Estimated by a model fitted to DFT

{"compound": "Fm-3m holmium monosulfide (100) on a P6/mmm hafnium diboride (11-20) substrate", "method": "surrogate r²SCAN+rVV10", "ideal work of separation (W_sep) [J/m2]": 2.12}
{"compound": "Fd-3m silicon (100) on a P-6m2 gallium selenide (0001) substrate", "method": "surrogate r²SCAN+rVV10", "ideal work of separation (W_sep) [J/m2]": 0.3}